Q: What does ML-r²SCAN+rVV10 with HSE06 band edges give for Al(111) on LiNbO3(11−20)?
A: The Schottky barrier height for electrons is 0.6 eV.

Q: What does ML-r²SCAN+rVV10 with HSE06 band edges give for Ag(111) on AlN(11−20)?
A: The Schottky barrier height for electrons is 3.0 eV.

Q: What does ML-r²SCAN+rVV10 with HSE06 band edges give for Li(110) on SrMoO4(112)?
A: The Schottky barrier height for electrons is 0.5 eV.

Q: What does ML-r²SCAN+rVV10 with HSE06 band edges give for Pb(111) on MgF2(101)?
A: The Schottky barrier height for electrons is 2.6 eV.

Q: What does ML-r²SCAN+rVV10 with HSE06 band edges give for W(110) on MgTiO3(10−14)?
A: The Schottky barrier height for electrons is 0.9 eV.

Q: What does ML-r²SCAN+rVV10 with HSE06 band edges give for Rh(111) on Sb2O3(100)?
A: The Schottky barrier height for electrons is 1.5 eV.

Q: What does ML-r²SCAN+rVV10 with HSE06 band edges give for Ga(010) on YF3(010)?
A: The Schottky barrier height for electrons is 4.1 eV.

Q: What does ML-r²SCAN+rVV10 with HSE06 band edges give for Ni(111) on Sc2Si2O7(110)?
A: The Schottky barrier height for electrons is 2.1 eV.

Task: estimate the ML-r²SCAN+rVV10 with HSE06 band edges result for CuZn(110) on LiF(001).
Answer: Schottky barrier height for electrons 6.3 eV

Q: What does ML-r²SCAN+rVV10 with HSE06 band edges give for CuAu(101) on V2O5(001)?
A: The Schottky barrier height for electrons is 0.5 eV.

Task: estimate the ML-r²SCAN+rVV10 with HSE06 band edges result for Sb(0001) on ZrSiO4(100).
Answer: Schottky barrier height for electrons 2.0 eV

Task: estimate the ML-r²SCAN+rVV10 with HSE06 band edges result for Ag(001) on ScPO4(100) (zircon structure).
Answer: Schottky barrier height for electrons 1.8 eV